ML-r2SCAN+rVV10 predicts that the Cr(110)/B-ended Ta₂B(001) interface (remark: this method failed a lab check) has a separation work of 4.84 J/m^2.

ML-r2SCAN+rVV10 gives the Ag(001)/Ta₂C(0001) interface (remark: this method failed a lab check) a separation work of 3.27 J/m^2.

ML-r2SCAN+rVV10 gives K(110) on Al2O3(01−12) (corundum structure) (remark: this method failed a lab check) a separation work of 0.57 J/m^2.

ML-r2SCAN+rVV10 predicts that the Bi(0001)/NaCl(001) interface (remark: this method failed a lab check) has a separation work of 0.21 J/m^2.

ML-r2SCAN+rVV10 gives the Tl(0001)/Mo-ended MoB₂(0001) interface (remark: this method failed a lab check) a separation work of 2.32 J/m^2.

ML-r2SCAN+rVV10 predicts that the TiN(001)/WB(110) interface (remark: this method failed a lab check) has a separation work of 2.08 J/m^2.

ML-r2SCAN+rVV10 gives the Sb(0001)/HfSiO₄(100) interface (remark: this method failed a lab check) a separation work of 0.35 J/m^2.

ML-r2SCAN+rVV10 gives the Ir(111)/Ti₂N(101) interface (remark: this method failed a lab check) a separation work of 4.34 J/m^2.